Estimates, from a fitted model

ML-estimated band gap [electronvolts]:
P0.75Sb0.25: 0.39
Ga1.81Cu0.19S2.7: 2.59
Li2Ga2SiSe6: 3.11
Cu2AgAsWS6: 1.79
Sr3Al2Ge6O18: 5.22
K2BaSe2: 3.20
In0.27Ga0.73CuSe0.19S1.81: 1.97
hexagonal Ga4CN5 (#186): 3.70
Rb2AgLa0.2Sb0.8Br6: 2.25
Cd0.4Mn0.6Se: 2.47
V0.7As0.3O2: 0.87
orthorhombic AgCs2PSe4 (#70): 2.07
CuSb0.16Fe1.84S4: 0.23
tetragonal NaYTe2 (#113): 2.21
Ga2Se1.68Te1.32: 1.66
Na1.6Rb0.4Zn2S3: 3.39